Crystal & Space group & System & Method & Result \\
\hline
ZnCoMn2O4 & I-42m & (102) surface & ML-DFT-r2SCAN & adsorption energy of Cl by r2SCAN -1.2 eV \\
HfGa3S4 & Pm-3m & (310) surface & an ML model of the study of adsorption in HSE06 (starting from r²SCAN's structures) & adsorption energy of S by HSE06 -0.4 eV \\
Dy12Th4Ru9Rh3 & R3m & (11-20) surface & ML-RPBE & adsorption energy of O by RPBE -2.4 eV \\
InGa3S5 & C2 & (40-1) slab & ML-RPBE & adsorption energy of O by RPBE 1.3 eV \\
Sr2Zr3O8 & C2/m & (111) surface & an ML model of the study of adsorption in HSE06 (starting from r²SCAN's structures) & adsorption energy of COOH by HSE06 0.3 eV \\
FeGa & Pnma & (210) slab & ML-DFT-r2SCAN & adsorption energy of Cl by r2SCAN -1.3 eV \\
Ni12ZnB5 & Immm & (001) surface & ML-RPBE & adsorption energy of Cl by RPBE -1.2 eV \\
Sm3Cu6Al2 & Im-3m & (111) slab & an ML model of the study of adsorption in HSE06 (starting from r²SCAN+rVV10's structures) & adsorption energy of CO by HSE06 -1.9 eV \\
Sc2Pd9Ag & P4/mmm & (112) slab & ML-RPBE & adsorption energy of C by RPBE 2.2 eV \\
Y5Pt2In4 & Pbam & (010) slab & ML-DFT-r2SCAN & adsorption energy of NH3 by r2SCAN -1.1 eV \\
Fe2PdSb & Fm-3m & (110) surface & ML-DFT-r2SCAN & adsorption energy of C by r2SCAN 2.3 eV \\
LiGa3Sb2S2 & P-4m2 & (110) slab & ML-RPBE & adsorption energy of H by RPBE 0.5 eV \\
SmNi2P2 & Pnma & (210) slab & ML-DFT-r2SCAN & adsorption energy of H2O by r2SCAN -0.9 eV \\
V3Pd2C2 & R-3m & (10-17) slab & ML-RPBE & adsorption energy of H by RPBE -0.6 eV \\
Zr8Ta6Po3As6N12 & P1 & (010) slab & ML-DFT-r2SCAN & adsorption energy of CO by r2SCAN -1.1 eV \\
Ni3Co7 & C2/m & (11-2) slab & ML-RPBE & adsorption energy of H by RPBE -0.4 eV \\